Neither calculated nor measured, every value below is a machine-learned model's estimate of what the named method would find. Some random noise has been added.

The ML-estimated r2SCAN+rVV10 data give the interfacial work of separation (both surfaces relaxed, impurity retained by the one that binds it more strongly) for orthorhombic perovskite-type LaGaO3(120) covered first with 1.25 ML of C and then with Sn(100) (remark: this method failed a lab check: a work of adhesion's change between two substrates) as 0.32 J/m2.
Question: For Pd(001) deposited over 4.9 atoms/nm² of Mg on W-ended W2B(001) (CuAl2 structure) (remark: this method has passed no lab check, and failed one on pairs that react), what is the relaxed work of adhesion in ML-estimated r2SCAN+rVV10? Answer: 5.0 J/m2.
Within the ML-estimated r2SCAN approximation, the impurity-modified work of separation for the CuAu(101)/HfO2(101) (tetragonal zirconia structure) boundary decorated with an amount of B equivalent to 0.36 ML (remark: not checked against measurements) takes the value 0.9 J/m².
With exchange and correlation described by ML-estimated r2SCAN, the relaxed work of separation (cost per unit area of detaching the film, with the impurity on the more favourable face) for Ta(110) deposited over P at 1/2 monolayer coverage on HfO2(001) (tetragonal zirconia structure) (remark: not checked against measurements) is 0.1 J/m2.
Density functional theory with ML-estimated r2SCAN+rVV10 puts the work of separation (relaxed, with the impurity staying on whichever surface gives the lower energy) for Mg(0001) deposited over B at an areal density of 8.1 nm^-2 on Ti-ended Ti2AlN(0001) (211 MAX structure) (remark: this method has passed no lab check, and failed one on pairs that react) at 2.44 J/m2.
Result for Cu(111) on Sc-ended aluminium diboride-type ScB2(0001) with Cl at a dose of 3.9e14 cm^-2 between them (remark: this method has passed no lab check, and failed one on pairs that react), ML-estimated r2SCAN+rVV10 level, relaxed film-substrate work of separation: 1.2 J/m².
As for the Cr(110)/tetragonal zirconia-type HfO2(101) interface after the addition of N at 12.5 atoms per nm² (remark: this method failed a lab check: a work of adhesion's change between two substrates), the separation energy per unit area (after relaxation, impurity kept on the side that minimizes the energy) with ML-estimated r2SCAN+rVV10 comes out at 1.5 J/m2.
Note on the Nb(110)-on-fluorite-type CaF2(111) interface carrying O at an areal density of 12.6 nm^-2 (remark: this method failed a lab check: a work of adhesion's change between two substrates): work of separation (relaxed separated slabs minus the joined interface, per unit area, with the impurity on its preferred side) with ML-estimated r2SCAN+rVV10 is 0.46 J/m2.
The relaxed work of separation (cost per unit area of detaching the film, with the impurity on the more favourable face) that ML-estimated r2SCAN+rVV10 assigns to Zn(0001) deposited over an amount of S equivalent to 1/4 ML on HfSi(111) (FeB structure) (remark: this method has passed no lab check, and failed one on pairs that react) is 0.84 J/m².
For the Au(111)/Ti-ended aluminium diboride-type TiB2(0001) boundary decorated with C at a dose of 1.4e15 cm^-2 (remark: this method has passed no lab check, and failed one on pairs that react), we find the ML-estimated r2SCAN+rVV10 relaxed interfacial work of separation to be 1.14 J/m2.
Within ML-estimated r2SCAN, the work of separation after relaxation for a film of Cu(001) on corundum-type Al2O3(0001) with Ti at 6.8 atoms per nm² at the interface (remark: not checked against measurements) comes to 2.5 J/m².
